Within ML-r²SCAN, As2O9Sc4 (Pbam) is found to have an electron band mass of 1.2 m_e.

Within ML-r²SCAN, a-SiO2/(Ba,Li)Ox/a-HfO2 (Ba:Li = 75:25 in the interlayer) (remark: a learned potential made the glass; this method failed a lab check; the HfO2 is largely crystalline) is found to have a ΔVth of -1.30 V.

Within ML-r²SCAN, NaRhGeO4 (P21/m) (temperature: 300) is found to have an isotropic average of the lattice thermal conductivity tensor at 300 K without isotopic disorder (phonon Boltzmann equation, r2SCAN meta-GGA) of 12 W m⁻¹ K⁻¹.

The (010) surface of Sr3Ti2O7 (Fmm2) (from the bulk band edges) was studied in ML-r²SCAN, where its valence band maximum below the vacuum level equals 4.1 eV.

TaAlHfOx glass (Ta:Al:Hf = 53:29:18) was studied in ML-r²SCAN (remark: a learned potential made the glass), where its low-frequency dielectric constant equals 15.

Within ML-r²SCAN, Y3Sb9O20 (I4/mmm) is found to have a formation energy of -2.0 eV/atom.

Pm-3m TlCl(100) on P63/mmc MoS2(0001) was studied in ML-r²SCAN+rVV10 with HSE06 band edges, where its valence-band edge of TlCl above that of MoS2 equals 0.4 eV.

Within ML-HSE06, Br10Nb3P9Te2Zn3 (Amm2) is found to have a predicted band gap of 1.6 eV.